Machine-learning estimates, not calculations

monoclinic HfO2, Be at a Hf site paired with a Cu_i interstitial / surrogate HSE06 (remark: shallow levels aren't counted) / thermodynamic charge transition level (+1/0) from the valence band: 1.28 eV
Hf0.5Zr0.5O2 in hafnia's polar orthorhombic form, with Hf and Zr in alternate (001) planes, first-neighbour pair formed by the Be-on-Hf substitution and Zn occupying one Zr site / surrogate HSE06 (remark: shallow levels aren't counted) / 0/-1 level, VBM-referenced: 1.35 eV
β-Ga2O3, V_Ga-V_Ga complex / ML-estimated HSE06 (remark: shallow levels aren't counted) / +2/0 thermodynamic level (from VBM): 1.26 eV